A fitted model's guesses for real and hypothetical materials (not first-principles results):

amorphous Fe86Ti14; ML-r2SCAN meta-GGA (remark: a learned potential made the glass); formation energy per atom: 0.07 eV per atom
amorphous Ge34S46Te20; ML-r2SCAN+rVV10 (remark: a learned potential made the glass); formation energy per atom: -0.17 eV per atom
82.4SiO2–17.6Ga2O3 glass (mol%); ML-r2SCAN+rVV10 (remark: a learned potential made the glass); formation energy per atom: -2.66 eV per atom
amorphous Sn54In46 oxide; ML-r2SCAN+rVV10 (remark: a learned potential made the glass); formation energy per atom: -1.76 eV per atom
amorphous As45Ge21Te34; ML-r2SCAN+rVV10 (remark: a learned potential made the glass); formation energy per atom: 0.09 eV per atom
Si54Zn39B7 glass; ML-r2SCAN meta-GGA (remark: a learned potential made the glass); formation energy per atom: 0.25 eV per atom
amorphous Ni80Hf20 oxide; ML-r2SCAN+rVV10 (remark: a learned potential made the glass); formation energy per atom: -2.12 eV per atom
91.9ZnO–8.1Ga2O3 glass (mol%); ML-r2SCAN+rVV10 (remark: a learned potential made the glass); formation energy per atom: -1.62 eV per atom
non-crystalline Sb16Zr84; ML-r2SCAN+rVV10 (remark: a learned potential made the glass); formation energy per atom: -0.26 eV per atom
82SiO2–18GeO2 glass (mol%); ML-r2SCAN+rVV10 (remark: a learned potential made the glass); formation energy per atom: -2.74 eV per atom
Si0.95Ge0.05O0.301N1.133 glass; ML-r2SCAN+rVV10 (remark: a learned potential made the glass); formation energy per atom: -1.35 eV per atom
amorphous Al61Ga29Pb10 oxide; ML-r2SCAN+rVV10 (remark: a learned potential made the glass); formation energy per atom: -2.73 eV per atom
amorphous Sb21Ag23Ge13Se43; ML-r2SCAN+rVV10 (remark: a learned potential made the glass); formation energy per atom: -0.09 eV per atom
Ge29As9Se62 glass; ML-r2SCAN+rVV10 (remark: a learned potential made the glass); formation energy per atom: -0.16 eV per atom
amorphous Hf64La24Al12 oxide; ML-r2SCAN+rVV10 (remark: a learned potential made the glass); formation energy per atom: -3.71 eV per atom
amorphous Li30Si30Al28B12 oxide; ML-r2SCAN+rVV10 (remark: a learned potential made the glass); formation energy per atom: -2.88 eV per atom
Ge10P19S71 glass; ML-r2SCAN+rVV10 (remark: a learned potential made the glass); formation energy per atom: -0.16 eV per atom
amorphous Si50Co24Y20Zr6 oxide; ML-r2SCAN+rVV10 (remark: a learned potential made the glass); formation energy per atom: -2.99 eV per atom
Si0.63B0.32Na0.05O0.957N0.538 glass; ML-r2SCAN+rVV10 (remark: a learned potential made the glass); formation energy per atom: -2.08 eV per atom
66.4In2O3–23TeO2–10.6B2O3 glass (mol%); ML-r2SCAN+rVV10 (remark: a learned potential made the glass); formation energy per atom: -1.84 eV per atom
Ge77W23 glass; ML-r2SCAN meta-GGA (remark: a learned potential made the glass); formation energy per atom: 0.32 eV per atom
60Bi2O3–40B2O3 glass (mol%); ML-r2SCAN+rVV10 (remark: a learned potential made the glass); formation energy per atom: -1.79 eV per atom
Ge44Te40Se16 glass; ML-r2SCAN+rVV10 (remark: a learned potential made the glass); formation energy per atom: 0.01 eV per atom
La0.42Zr0.37Hf0.21O1.534N0.17 glass; ML-r2SCAN+rVV10 (remark: a learned potential made the glass); formation energy per atom: -3.51 eV per atom